Within ML-r²SCAN+rVV10 with HSE06 band edges, P63/mmc Ta2GaC(0001) on Fddd Sc2Se3(111) (remark: this method failed a lab check) is found to have a Schottky barrier height for electrons of 0.13 eV.